# ML estimates for possibly hypothetical materials (not first-principles results)

Dy4Cu3Si4Rh (P63/mmc)
functional: ML-r²SCAN
remark: 4f levels left out
predicted band gap: 0.0 eV

interface of AgNbO3 with LaScO3, strained to PbSnO3 (001)
functional: an ML model of a dielectric-dependent hybrid with spin–orbit coupling
remark: this method failed a lab check
hole barrier from the first layer into the second: 0.9 eV